Estimates for ideal, clean interfaces

## Fd-3m MgCu2(111) on Im-3m Cr(111)
surrogate r2SCAN+rVV10 results
work per unit area to separate the interface into two free surfaces: 3.25 J m⁻²

## HoRh (110) (Pm3̄m) on CaIn₂P₂ (101̄0) (P6₃/mmc)
surrogate r2SCAN+rVV10 results
remark: this method failed a lab check: work of separation
work per unit area to separate the interface into two free surfaces: 1.54 J m⁻²

## Fddd Ag2SO4(001) on Pnma SrCO3(100)
surrogate r2SCAN+rVV10 results
work per unit area to separate the interface into two free surfaces: 0.8 J m⁻²

## Ca₂Ge (100) (Pnma) on SrCaGe (100) (Pnma)
surrogate r2SCAN+rVV10 results
work per unit area to separate the interface into two free surfaces: 1.55 J m⁻²

## CuSe₂ (101) (Pnnm) on Zr (101̄0) (P6₃/mmc)
surrogate r2SCAN+rVV10 results
work per unit area to separate the interface into two free surfaces: 4.26 J m⁻²

## CrB (021) (Cmcm) on Nb₃B₂ (110) (P4/mbm)
surrogate r2SCAN+rVV10 results
work per unit area to separate the interface into two free surfaces: 6.33 J m⁻²

## PdGa (110) (P2₁3) on Ta (100) (Im3̄m)
surrogate r2SCAN+rVV10 results
work per unit area to separate the interface into two free surfaces: 3.93 J m⁻²

## HfSi₂ (101) with a Ru (0001) overlayer
surrogate r2SCAN+rVV10 results
remark: this method has passed no lab check, and failed one on pairs that react
reversible work per unit area to separate the interface into two free surfaces: 4.31 J m⁻²